Cs$_{2}$La$_{6}$Ge$_{8}$W$_{3}$Se$_{16}$(001) surface (Pnma)
functional: ML-DFT (r2SCAN)
IP: 3.56 eV

ScZn$_{12}$ on a Si(001) substrate
functional: ML-r2SCAN with HSE06 band edges
remark: this method failed a lab check
n-type SBH: 0.28 eV